Estimated by a model fitted to DFT

monoclinic HfO2, complex of Ta substituting for Hf and interstitial Cu | ML-predicted hybrid DFT (HSE06) (remark: shallow levels aren't counted) | (-1/0) acceptor level below the conduction band: 0.85 eV